Estimates for ideal, clean interfaces

ML-estimated r²SCAN+rVV10 run on orthorhombic MgSiN2(100)/enargite-type Cu3PSe4(110) finished: work of separation = 0.87 J/m2